Approximate values from a learned model for real and hypothetical materials (not simulated directly).

## C9H14O4S (space group P-1), (01-1) surface, from the bulk band edges
ML-r²SCAN results
ionization energy: 5.83 eV

## LiBaInO3 (space group P2_1/m), (10-1)-oriented surface, from the bulk band edges
ML-HSE06 results
ionization energy: 4.95 eV

## Li3Fe(O2)3 (space group P6_322), (11-21)-oriented surface, from the bulk band edges
ML-r²SCAN+U results
ionization energy: 6.20 eV

## Li3AsO4 (space group I-43m), (110)-oriented surface, from the bulk band edges
ML-HSE06 results
ionization energy: 7.55 eV

## Ca3Rh2H12 (space group P-3m1), (0001) surface, from the bulk band edges
ML-HSE06 results
ionization energy: 5.90 eV

## IrAsP (space group P21/c), (001) surface, from the bulk band edges
ML-HSE06 results
ionization energy: 5.57 eV

## Ba2MgRhO6 (space group Fm-3m), (110)-oriented surface, from the bulk band edges
ML-HSE06 results
ionization energy: 6.73 eV

## Ba3Cu2Sc2O5Se2 (space group I4/mmm), (001)-oriented surface, from the bulk band edges
ML-HSE06 results
ionization energy: 5.06 eV

## NiIn3V4O16 (space group P-1), (010)-oriented surface, from the bulk band edges
ML-r²SCAN+U results
ionization energy: 7.90 eV

## La6FeBr10 (space group P4_1), (100)-oriented surface, from the bulk band edges
ML-r²SCAN+rVV10 results
ionization energy: 3.83 eV

## SbP4O12 (space group P-1), (100)-oriented surface, from the bulk band edges
ML-HSE06 results
ionization energy: 9.20 eV

## TlInS2 (space group I4/mcm), (211)-oriented surface, from the bulk band edges
ML-r²SCAN+rVV10 results
ionization energy: 5.19 eV

## SrGaO2I (space group Cmcm), (010)-oriented surface, from the bulk band edges
ML-r²SCAN results
ionization energy: 6.72 eV

## FePO4 (space group Cmcm), (110)-oriented surface, from the bulk band edges
ML-r²SCAN+U results
ionization energy: 9.40 eV

## NaWS2 (space group P6_3/mmc), (10-10)-oriented surface, from the bulk band edges
ML-HSE06 results
ionization energy: 4.12 eV

## Ti2OsIr2Ge2 (space group I-42d), (101)-oriented surface, from the bulk band edges
ML-HSE06 results
ionization energy: 4.42 eV

## La32PN31 (space group Pm-3m), (111)-oriented surface, from the bulk band edges
ML-r²SCAN results
ionization energy: 2.42 eV

## Na2TlUCl6 (space group R3), (10-17)-oriented surface, from the bulk band edges
ML-r²SCAN+U results
ionization energy: 4.82 eV

## YHf4In9N2O20 (space group P-1), (0001)-oriented surface, from the bulk band edges
ML-r²SCAN results
ionization energy: 6.29 eV

## MnCr4NiO8 (space group P63/mmc), (20-21) surface, from the bulk band edges
ML-r²SCAN+U results
ionization energy: 5.23 eV

## ordered Mg0.5Hg0.5Te (space group P-4m2), (112)-oriented surface, from the bulk band edges
ML-HSE06 results
ionization energy: 5.78 eV

## SrZr2Sb3As3Pd2O24 (space group R-3), (11-20)-oriented surface, from the bulk band edges
ML-HSE06 results
ionization energy: 9.16 eV

## BaGeO3 (space group R-3m), (01-15) surface, from the bulk band edges
ML-HSE06 results
ionization energy: 6.78 eV

## LiBi2RuO6 (space group P2_1/c), (100)-oriented surface, from the bulk band edges
ML-r²SCAN results
ionization energy: 4.77 eV